Machine-learning estimates, not calculations

Within ML-estimated HSE06 hybrid DFT, the complex formed by a substitutional Te atom and Mn at an interstitial site in diamond cubic elemental silicon is found to have a binding energy (positive if they attract) (Te_Si(+1) + Mn_i(+1) → Te_Si–Mn_i(+2)) of 0.26 eV.
The complex formed by Ge substituting for Zn and Sc substituting for Ga in indium gallium zinc oxide [P2/m] (long-range-ordered alloy) was studied in estimated HSE06 hybrid DFT, where its binding energy (positive if they attract) (Fermi level at the valence band's top) equals 0.05 eV.
Within surrogate HSE06 hybrid DFT, interstitial Be next to interstitial Cu in monoclinic HfO2 [P21/c] is found to have a binding energy (positive if they attract) (Be_i(+2) + Cu_i(+2) → Be_i–Cu_i(+4)) of -0.74 eV.
Within surrogate HSE06 hybrid DFT, the complex formed by a S monovacancy and Fe at an interstitial site in 2H-moly disulfide is found to have a binding energy (positive if they attract) (Fermi level at the valence band's top) of 1.2 eV.
Within surrogate HSE06 hybrid DFT, the complex formed by B substituting for Si and Li at an interstitial site in 3C-carborundum is found to have a binding energy (positive if they attract) (Fermi level at the conduction band's bottom) of 1.03 eV.
The complex formed by Ga substituting for B and Zn substituting for B in h-boron nitride [P63/mmc] was studied in ML-HSE06 hybrid DFT, where its binding energy (positive if they attract) (Ga_B(0) + Zn_B(-1) → Ga_B–Zn_B(-1)) equals -0.13 eV.
Within ML-estimated HSE06 hybrid DFT, Li on Sn's site next to a vacancy of O in rutile SnO2 [P42/mnm] is found to have a binding energy (positive if they attract) (between neutral defects) of 5.48 eV.
The complex formed by Ge substituting for Hf and W substituting for Hf in hafnium zirconate [Pc] (long-range-ordered alloy) was studied in surrogate HSE06 hybrid DFT, where its binding energy (positive if they attract) (between neutral defects) equals 0.1 eV.
F on N's site next to Mo on Ga's site in wurtzite GaN [P63mc] was studied in estimated HSE06 hybrid DFT, where its binding energy (positive if they attract) (F_N(+2) + Mo_Ga(+1) → F_N–Mo_Ga(+3)) equals -0.87 eV.
The complex formed by a substitutional P atom and a substitutional S atom in diamond-cubic germanium was studied in ML-HSE06 hybrid DFT, where its binding energy (positive if they attract) (Fermi level at the valence band's top) equals 0.17 eV.
The complex formed by S substituting for O and Sr substituting for Zr in baddeleyite (zirconium(IV) oxide) was studied in ML-predicted HSE06 hybrid DFT, where its binding energy (positive if they attract) (between neutral defects) equals 2.78 eV.
Within ML-HSE06 hybrid DFT, the complex formed by Mn substituting for Al and Zn substituting for Al in wurtzite aluminium nitride is found to have a binding energy (positive if they attract) (between neutral defects) of 1.13 eV.
Within estimated HSE06 hybrid DFT, a nitrogen divacancy in β-trisilicon tetranitride [P63/m] is found to have a binding energy (positive if they attract) (between neutral defects) of 1.67 eV.
The complex formed by Zn substituting for Ga and Cr at an interstitial site in zinc-blende gallium monoarsenide [F-43m] was studied in ML-HSE06 hybrid DFT, where its binding energy (positive if they attract) (Zn_Ga(-1) + Cr_i(+1) → Zn_Ga–Cr_i(0)) equals 0.51 eV.
Within surrogate HSE06 hybrid DFT, Mn on Ga's site next to a vacancy of Sb in zinc-blende GaSb [F-43m] is found to have a binding energy (positive if they attract) (Mn_Ga(-1) + v_Sb(0) → Mn_Ga–v_Sb(-1)) of 0.84 eV.
Within ML-estimated HSE06 hybrid DFT, the complex formed by Hf substituting for Ga and Ta substituting for Ga in β-gallium sesquioxide [C2/m] is found to have a binding energy (positive if they attract) (Hf_Ga(+1) + Ta_Ga(+1) → Hf_Ga–Ta_Ga(+2)) of -0.27 eV.